This document contains no calculations or measurements, only machine-learned estimates of what each named method would give. Some random noise has been added.

The estimated HSE06 functional places the pair binding energy (neutral charge states, negative if unbound) for the 1NN complex of vanadium occupying one Si site with one Sn atom in place of a host Si atom in Si (Fd-3m) at about 0.60 eV.
Q: What is the estimated HSE06 neutral-pair binding energy (positive when the pair is more stable than its separate neutral parts) for an interstitial B atom next to interstitial Zr in SiGe, ordered as zinc blende (the real alloy is random)? A: 1.78 eV.
Checked the estimated HSE06 stepwise interstitial binding energy for the defect in Si (Fd-3m) made by adding interstitial Mn to a cluster of two C substituted next to a vacancy (remark: all defects neutral) and got about 3.57 eV.
Going by estimated HSE06, the binding energy (drop in energy from two distant neutral defects to one neutral pair) for interstitial Al and the P-on-Ge substitution side by side in SiGe (F-43m) should be about 0.38 eV.
In this work, the binding energy (cost of moving the two defects far apart, all species neutral) for the B-on-Si substitution as a nearest neighbour of substitutional Ta on the Si site in Si at the estimated HSE06 level is 1.9 eV.
With exchange and correlation described by estimated HSE06, the overall cluster binding energy (all species neutral, positive when more stable than the fully separated parts) for the vacancy-centred N2ZnV cluster in Ge (Fd-3m) is 4.5 eV.
For reference, the estimated HSE06 pairwise binding energy for the S interstitial next to one F atom in place of a host Si atom in SiGe, ordered as zinc blende (the real alloy is random) (remark: all defects neutral) is 3.0 eV.
For the 1NN complex of Pd at an interstitial site with H on a host lattice site in Ge (Fd-3m), estimated HSE06 gives the binding energy (separated minus paired, all defects neutral) as 2.8 eV.
The estimated HSE06 functional places the pair stabilization energy (energy saved by combining two neutral defects into a neutral complex) for a complex of substitutional Au on the Si site and substitutional Bi on the Si site at nearest-neighbour separation in Si at 1.37 eV.
Note that the estimated HSE06 binding energy (energy released when two neutral defects form a neutral pair) for a single Sc interstitial as a nearest neighbour of the S_Si substitutional defect in Si is about 1.5 eV.
The estimated HSE06 neutral binding energy (referenced to the two isolated neutral defects, positive if pairing is favoured) for the Mg_Si substitutional defect next to a substitutional Ca atom in Si is about 2.29 eV.
The estimated HSE06 result for the interstitial-to-cluster binding energy of an extra Ru atom between lattice sites attached to a dopant-vacancy complex of composition Zn2V in germanium (remark: all defects neutral) is about 2.88 eV.
This section concerns the Al-on-Si substitution next to a substitutional Na atom in silicon, whose neutral binding energy (referenced to the two isolated neutral defects, positive if pairing is favoured) in estimated HSE06 is 1.0 eV.
Estimated HSE06 predicts the binding energy (energy released when two neutral defects form a neutral pair) for the nearest-neighbour configuration of W on the Si sublattice and the Sb-on-Si substitution in Si to be about 1.13 eV.
Note that the estimated HSE06 attachment energy (one extra neutral interstitial joining a neutral cluster, positive if bound) for the complex formed when one Cu atom in an interstitial position joins a vacancy whose nearest neighbours include one C in silicon is about 4.11 eV.
